Estimated by a model fitted to DFT

Calculations on the complex formed by interstitial vanadium and a substitutional Te atom in silicon with ML-predicted HSE06 (remark: shallow levels aren't counted) yield a transition level above valence band (+1/0) of 1.05 eV.
With surrogate HSE06, we obtain for the complex formed by interstitial C and Ta at the Zr position (C(i)–Ta(Zr)) in HZO (space group Pc) (an ordered alloy) (remark: shallow levels aren't counted) a transition level above valence band (-1/-2) of 4.97 eV.
Calculations on the complex formed by interstitial Mn and interstitial Li (Mn(i)–Li(i)) in aluminum nitride with ML-predicted HSE06 (remark: shallow levels aren't counted) yield a transition level above valence band (+1/0) of 4.79 eV.
Calculations on the complex formed by interstitial N and Li at the Ga position (N(i)–Li(Ga)) in β-gallium oxide with ML-HSE06 (remark: shallow levels aren't counted) yield a transition level above valence band (0/-1) of 2.33 eV.
Calculations on the complex formed by Y at the Zr position and Si at the O position (Y(Zr)–Si(O)) in baddeleyite (zirconia) with ML-HSE06 (remark: shallow levels aren't counted) yield a transition level above valence band (-2/-3) of 3.7 eV.
With estimated HSE06, we obtain for F on O's site next to In on Ge's site in rutile GeO2 (space group P42/mnm) (remark: shallow levels aren't counted) a transition level above valence band (+1/0) of 0.05 eV.
With surrogate HSE06, we obtain for the complex formed by Si at the O position and La at the Hf position (Si(O)–La(Hf)) in monoclinic hafnium oxide (remark: shallow levels aren't counted) a transition level above valence band (+3/+1) of 2.87 eV.
Calculations on the complex formed by interstitial Mn and Ca at the In position (Mn(i)–Ca(In)) in bixbyite indium oxide with ML-predicted HSE06 (remark: shallow levels aren't counted) yield a transition level above valence band (+2/+1) of 1.78 eV.